Surrogate-model predictions

surrogate r2SCAN+rVV10 predicts that the tetragonal GeO2(101)/La2Si2O7(001) interface has a work of interfacial separation of 1.7 J/m^2. surrogate r2SCAN+rVV10 gives the CoPt(001)/LaRh2(110) interface a work of interfacial separation of 3.9 J/m^2.